Surrogate-model predictions

We ran surrogate r²SCAN+rVV10 on I-42d CuBSe2(110) on R-3m BaTiF6(01-12) and found that its work of separation is 0.28 J m⁻². When YScO3 (100) with a Li2Te (110) overlayer is calculated with surrogate r²SCAN+rVV10, the work of separation is 0.91 J m⁻².